- Mg2Zn2As2Se in I-4m2: ML-r2SCAN shear modulus of elasticity 30 GPa
- VO(OH) homobilayer: ML-r2SCAN+rVV10 (remark: this method failed a lab check) ideal work of separation 0.79 J m⁻²
- Rb2S2 in No. 189: ML-HSE06 high-frequency dielectric constant 2.9
- Ca2TeSe(1 1 0) surface in No. 218: ML-r2SCAN+rVV10 surface energy σ 0.5 J m⁻²
- CaSrIrCu in Amm2: ML-r2SCAN+rVV10 shear modulus of elasticity 25 GPa
- ScZnO(0 0 1) surface in No. 129: ML-r2SCAN surface energy σ 0.9 J m⁻²
- Ta2Ni/AlAs(110) interface: ML-r2SCAN γ_int 1.1 J m⁻²
- a-S69Si31: ML-r2SCAN+rVV10 (remark: a learned potential made the glass) Young's modulus E 12 GPa
- cubic BaSe(100)/monoclinic ZrSe3(001) heterostructure: ML-r2SCAN+rVV10 with HSE06 band edges barrier height for holes going from BaSe to ZrSe3 0.5 eV
- ReO3 on GaAs(001): ML-r2SCAN γ_int -0.6 J m⁻²
- Pnma YScO3(001) on Pm-3m LaAlO3(110): ML-r2SCAN+rVV10 (remark: this method failed a lab check) work of separation W_sep 3.5 J m⁻²
- Nb6C5 on AlGaAs2(110): ML-r2SCAN with HSE06 band edges (remark: this method failed a lab check) n-type Schottky barrier height 0.7 eV
- La3CdInS7 in P63: ML-r2SCAN and HSE06 high-frequency dielectric constant 6.3
- Rh(111) contact to GeSe monolayer: ML-r2SCAN+rVV10 W_ad (unrelaxed) 2.4 J m⁻²
- Sc3As2Au2N5 in No. 139: ML-PBEsol + spin-orbit coupling electrical resistivity at 300 K 33 μΩ-cm
- HSb3O8 in No. 14: ML-r2SCAN average electron effective mass 0.3 mₑ
- Ga8As7P in F-43m, Fe on Ga's site: ML-HSE06 (remark: further charges may be stable) (0/-) thermodynamic transition level above the valence band edge 0.5 eV
- Pb2Fe2O11Se2 in No. 2: ML-HSE06 estimated band gap 3.6 eV
- C14H24Cl3CoN4 in P-1: ML-HSE06 estimated band gap 4.1 eV
- Mg3La2Ca in No. 123: ML-r2SCAN shear modulus of elasticity 19 GPa
- ZnCr2O(PO4)2 in Pnma: ML-HSE06 high-frequency dielectric constant 3.3
- NbPt/a-HfSiO4 gate stack: ML-r2SCAN (remark: a learned potential made the glass; this method failed a lab check) gate electrode EWF 4.4 eV
- Ti4Nb4ZnAg in R-3m: ML-r2SCAN estimated band gap 0.0 eV
- Au5Sc4Ca(0 0 1) surface in No. 123: ML-r2SCAN energy of adsorption of CO (r²SCAN meta-GGA) -1.4 eV